Surrogate-model predictions

[ML-estimated DFT-HSE06] alpha-quartz GeO2 (space group P3121), C on Ge's site next to interstitial F: binding energy (positive if they attract) (C_Ge(0) + F_i(0) → C_Ge–F_i(0)) = 0.99 eV
[surrogate DFT-HSE06] C (space group Fd-3m), tin–indium complex (Sn_C–In_C): binding energy (positive if they attract) (In_C(0) + Sn_C(0) → In_C–Sn_C(0)) = -0.02 eV